| formula | space group | functional | smallest principal Drude plasma energy ħω_p [eV] |
|---|---|---|---|
| Pd₉SnCr₂Ca₃Sr₉ | No. 146 | ML-DFT (r2SCAN) | 1.51 |